Machine-learning estimates, not calculations

According to surrogate hybrid DFT (HSE06), vacancy-mediated Se diffusion on the O sublattice in yttria (Ia-3, cubic) (bixbyite, charge state +2) has a migration barrier of 2.11 eV. According to estimated DFT (r2SCAN), Mn migration by the vacancy mechanism in TaC (Fm-3m) (rock-salt, on C's site, paired with a vacancy of C) has a migration barrier of 5.55 eV. According to ML-DFT (r2SCAN), Al migration by the vacancy mechanism in Ru (P63/mmc) (hcp, on Ru's site, paired with a vacancy of Ru) has a migration barrier of 2.13 eV. According to estimated DFT (r2SCAN), Si_i migration in lanthana (P-3m1, trigonal) (hexagonal, charge state -2) has a migration barrier of 1.15 eV. According to ML-estimated hybrid DFT (HSE06), Sb_i migration in stannous oxide (P4/nmm, tetragonal) (tetragonal, charge state +1) has a migration barrier of 0.74 eV. According to estimated DFT (r2SCAN), vacancy-mediated Mn diffusion on the Ga sublattice in gallium antimonide (F-43m, cubic) (zinc-blende, charge state -1) has a migration barrier of 1.52 eV. According to surrogate DFT (r2SCAN), Ni migration by the interstitial mechanism in YF3 (Pnma) (orthorhombic, charge +1) has a migration barrier of 1.19 eV. At the ML-estimated hybrid DFT (HSE06) level, Ar migration by the interstitial mechanism in Si2N2O (Cmc21) (orthorhombic, charge -2) shows a migration barrier of 1.2 eV. At the ML-estimated DFT (r2SCAN) level, Te migration by the vacancy mechanism in BeO (P63mc) (wurtzite, on O's site, paired with a vacancy of O, charge +2) shows a migration barrier of 3.89 eV. At the surrogate DFT (r2SCAN) level, Pt_i migration in zirconium orthosilicate (I41/amd, tetragonal) (zircon-type, charge state 0) shows a migration barrier of 0.6 eV. According to surrogate hybrid DFT (HSE06), Ti migration by the interstitial mechanism in SiC (P63mc) (4H, charge +1) has a migration barrier of 2.95 eV. At the ML-estimated DFT (r2SCAN) level, Mg migration by the vacancy mechanism in NiSi (Pnma) (orthorhombic, on Si's site, paired with a vacancy of Si) shows a migration barrier of 1.95 eV.